Machine-learning estimates, not calculations

{"compound": "P6/mmm LaCu2(10-11) on Pm-3m BaSnO3(100)", "method": "surrogate r2SCAN+rVV10", "remark": "this method failed a lab check: work of separation", "separation work [J m⁻²]": 2.87}
{"compound": "cubic SnF₃(111) on rhombohedral B₆P(0001)", "method": "surrogate r2SCAN+rVV10", "separation work [J m⁻²]": 2.36}
{"compound": "trigonal SrMg₂As₂(0001) on rhombohedral MgTiO₃(0001)", "method": "surrogate r2SCAN+rVV10", "separation work [J m⁻²]": 1.2}
{"compound": "Pm-3m LaCd(100) on P6422 TaSi2(10-10)", "method": "surrogate r2SCAN+rVV10", "separation work [J m⁻²]": 3.32}
{"compound": "cubic YAg(110) on hexagonal ThNi₂(101̄1)", "method": "surrogate r2SCAN+rVV10", "separation work [J m⁻²]": 2.57}
{"compound": "cubic BP(100) on tetragonal ZnP₂(001)", "method": "surrogate r2SCAN+rVV10", "separation work [J m⁻²]": 1.56}
{"compound": "hexagonal MoTe₂(0001) on cubic Rb₂Se(111)", "method": "surrogate r2SCAN+rVV10", "separation work [J m⁻²]": 0.23}
{"compound": "monoclinic TiO(001) on orthorhombic SnS(100)", "method": "surrogate r2SCAN+rVV10", "remark": "this method failed a lab check: work of separation", "separation work [J m⁻²]": 1.32}
{"compound": "orthorhombic CuTe(001) on orthorhombic PdSi(111)", "method": "surrogate r2SCAN+rVV10", "separation work [J m⁻²]": 0.86}
{"compound": "cubic YSb(100) on cubic SmRh(110)", "method": "surrogate r2SCAN+rVV10", "separation work [J m⁻²]": 1.54}
{"compound": "I4/m Hf5Te4(100) on F-43m CdTe(110)", "method": "surrogate r2SCAN+rVV10", "remark": "this method failed a lab check: work of separation", "separation work [J m⁻²]": 0.4}
{"compound": "trigonal Se(101̄0) on monoclinic Ga₂Se₃(010)", "method": "surrogate r2SCAN+rVV10", "separation work [J m⁻²]": 0.29}